Surrogate-model predictions

- monoclinic ZrO2, yttrium replacing a zirconium atom paired with interstitial cobalt: estimated HSE06 binding energy (positive if they attract) (Y_Zr(-1) + Co_i(+2) → Y_Zr–Co_i(+1)) 0.59 eV